Q: What does ML-r2SCAN give for Ti2NbSe3 (P4/mmm)?
A: The shear modulus is 65 GPa.

Q: What does ML-r2SCAN give for Ti7Ta6N (C2/m)?
A: The shear modulus is 52 GPa.

Q: What does ML-r2SCAN+rVV10 give for Li2SnCd13Se16 (#121)?
A: The shear modulus is 14 GPa.

Q: What does ML-r2SCAN give for ScCu2Zn9 (#191)?
A: The shear modulus is 49 GPa.

Q: What does ML-r2SCAN give for NdSbSe (#146)?
A: The shear modulus is 37 GPa.

Q: What does ML-r2SCAN+U give for Sr2Co(BO3)2 (#1)?
A: The shear modulus is 38 GPa.

Q: What does ML-r2SCAN+rVV10 give for Ca3Ga2Mo4W2S12 (P-1)?
A: The shear modulus is 43 GPa.

Task: estimate the ML-r2SCAN result for Fe2Co2GaBi (#174).
Answer: shear modulus 33 GPa

Q: What does ML-r2SCAN+rVV10 give for Mn6TeSe4O (#36)?
A: The shear modulus is 15 GPa.

Task: estimate the ML-r2SCAN result for Nb3RhN (Cmcm).
Answer: shear modulus 91 GPa

Task: estimate the ML-r2SCAN result for ScCoTe3 (#29).
Answer: shear modulus 22 GPa

Q: What does ML-r2SCAN give for Sr2Rh3Ge5 (#72)?
A: The shear modulus is 46 GPa.

Task: estimate the ML-r2SCAN result for Ta5Mo4Cr (P4/mmm).
Answer: shear modulus 74 GPa

Task: estimate the ML-r2SCAN result for Y3Pt2AuIn3 (P-62m).
Answer: shear modulus 46 GPa

Task: estimate the ML-r2SCAN result for Ca2Dy3Ni2 (#12).
Answer: shear modulus 20 GPa

Task: estimate the ML-r2SCAN result for CuZn4S5 (#115).
Answer: shear modulus 28 GPa